{"formula": "CrZn in contact with HfO2", "xc": "ML-r2SCAN", "remark": "a learned potential made the glass; this method failed a lab check", "eWF [eV]": 3.78}
{"formula": "Nb3Fe in contact with HfSiO4", "xc": "ML-r2SCAN", "remark": "a learned potential made the glass; this method failed a lab check", "eWF [eV]": 4.05}
{"formula": "crystalline Ag3V on amorphous HfO2", "xc": "ML-r2SCAN", "remark": "a learned potential made the glass; this method failed a lab check", "eWF [eV]": 4.08}
{"formula": "Al3Re in contact with ZrO2, interfacial oxygen 7 nm⁻²", "xc": "ML-r2SCAN", "remark": "a learned potential made the glass; this method failed a lab check", "eWF [eV]": 3.62}
{"formula": "La3Ru in contact with HfSiO4, interfacial oxygen 2 nm⁻²", "xc": "ML-r2SCAN", "remark": "a learned potential made the glass; this method failed a lab check", "eWF [eV]": 3.65}
{"formula": "Ti3Fe in contact with HfSiO4", "xc": "ML-r2SCAN", "remark": "a learned potential made the glass; this method failed a lab check", "eWF [eV]": 3.92}
{"formula": "Mn3Ba in contact with HfSiO4", "xc": "ML-r2SCAN", "remark": "a learned potential made the glass; this method failed a lab check", "eWF [eV]": 3.62}
{"formula": "Tl3V in contact with HfO2", "xc": "ML-r2SCAN", "remark": "a learned potential made the glass; this method failed a lab check", "eWF [eV]": 3.82}
{"formula": "crystalline CuWN2 in contact with ZrO2", "xc": "ML-r2SCAN", "remark": "a learned potential made the glass; this method failed a lab check", "eWF [eV]": 4.16}
{"formula": "Mn in contact with HfO2", "xc": "ML-r2SCAN", "remark": "a learned potential made the glass; this method failed a lab check", "eWF [eV]": 4.05}
{"formula": "crystalline CrTc in contact with Al2O3, interfacial oxygen 4.5 nm⁻²", "xc": "ML-r2SCAN", "remark": "a learned potential made the glass; this method failed a lab check", "eWF [eV]": 4.73}
{"formula": "PbOs in contact with HfSiO4", "xc": "ML-r2SCAN", "remark": "a learned potential made the glass; this method failed a lab check", "eWF [eV]": 4.26}
{"formula": "largely disordered LuPt on amorphous HfO2", "xc": "ML-r2SCAN", "remark": "a learned potential made the glass; this method failed a lab check", "eWF [eV]": 3.52}
{"formula": "Bi3Ba in contact with Al2O3", "xc": "ML-r2SCAN", "remark": "a learned potential made the glass; this method failed a lab check", "eWF [eV]": 3.51}
{"formula": "crystalline Mo3Tc in contact with Al2O3", "xc": "ML-r2SCAN", "remark": "a learned potential made the glass; this method failed a lab check", "eWF [eV]": 4.31}
{"formula": "HfRu on amorphous Al2O3 with 2 O/nm² between them", "xc": "ML-r2SCAN", "remark": "a learned potential made the glass; this method failed a lab check", "eWF [eV]": 3.94}
{"formula": "crystalline HfYC2 in contact with HfO2, interfacial oxygen 4.5 nm⁻²", "xc": "ML-r2SCAN", "remark": "a learned potential made the glass; this method failed a lab check", "eWF [eV]": 3.48}
{"formula": "crystalline WZr in contact with HfSiO4, interfacial oxygen 7 nm⁻²", "xc": "ML-r2SCAN", "remark": "a learned potential made the glass; this method failed a lab check", "eWF [eV]": 3.95}
{"formula": "crystalline NbYN2 on amorphous ZrO2", "xc": "ML-r2SCAN", "remark": "a learned potential made the glass; this method failed a lab check", "eWF [eV]": 3.48}
{"formula": "W3Mg in contact with SiO2", "xc": "ML-r2SCAN", "remark": "a learned potential made the glass; this method failed a lab check", "eWF [eV]": 3.45}
{"formula": "Zn3Sb in contact with ZrO2", "xc": "ML-r2SCAN", "remark": "a learned potential made the glass; this method failed a lab check", "eWF [eV]": 4.00}
{"formula": "largely disordered La3Mo on amorphous ZrO2", "xc": "ML-r2SCAN", "remark": "a learned potential made the glass; this method failed a lab check", "eWF [eV]": 3.51}
{"formula": "TiTl in contact with HfO2", "xc": "ML-r2SCAN", "remark": "a learned potential made the glass; this method failed a lab check", "eWF [eV]": 3.69}
{"formula": "crystalline HfWC2 in contact with HfSiO4, interfacial oxygen 2 nm⁻²", "xc": "ML-r2SCAN", "remark": "a learned potential made the glass; this method failed a lab check", "eWF [eV]": 5.01}
{"formula": "largely disordered NiSc in contact with HfO2", "xc": "ML-r2SCAN", "remark": "a learned potential made the glass; this method failed a lab check", "eWF [eV]": 3.50}
{"formula": "AlSi in contact with Al2O3, interfacial oxygen 7 nm⁻²", "xc": "ML-r2SCAN", "remark": "a learned potential made the glass; this method failed a lab check", "eWF [eV]": 3.84}
{"formula": "Y3Re in contact with SiO2", "xc": "ML-r2SCAN", "remark": "a learned potential made the glass; this method failed a lab check", "eWF [eV]": 3.14}
{"formula": "IrSi on amorphous SiO2", "xc": "ML-r2SCAN", "remark": "a learned potential made the glass; this method failed a lab check", "eWF [eV]": 4.41}
{"formula": "largely disordered CuTi in contact with SiO2", "xc": "ML-r2SCAN", "remark": "a learned potential made the glass; this method failed a lab check", "eWF [eV]": 3.80}
{"formula": "largely disordered NiZr in contact with HfO2, interfacial oxygen 4.5 nm⁻²", "xc": "ML-r2SCAN", "remark": "a learned potential made the glass; this method failed a lab check", "eWF [eV]": 3.72}
{"formula": "TaMg in contact with SiO2", "xc": "ML-r2SCAN", "remark": "a learned potential made the glass; this method failed a lab check", "eWF [eV]": 3.36}
{"formula": "largely disordered NiZr on amorphous ZrO2", "xc": "ML-r2SCAN", "remark": "a learned potential made the glass; this method failed a lab check", "eWF [eV]": 3.64}